Estimates for ideal, clean interfaces

When Fm-3m Rb2Te(111) on P63/mmc MoSe2(0001) is calculated with surrogate r2SCAN+rVV10, the ideal work of separation (W_sep) is 0.25 J m⁻².
We ran surrogate r2SCAN+rVV10 on silver gallium telluride (110) deposited on SnF3(110) and found that its ideal work of separation (W_sep) is 0.36 J m⁻².
When rhenium(0001)/magnesium fluoride (100) is calculated with surrogate r2SCAN+rVV10 (remark: this method failed a lab check: a work of adhesion's change between two substrates), the separation work is 0.46 J m⁻².
When I4/mmm TiAl3(101) on P21/m In6S7(001) is calculated with surrogate r2SCAN+rVV10 (remark: this method failed a lab check: work of separation), the ideal work of separation (W_sep) is 2.07 J m⁻².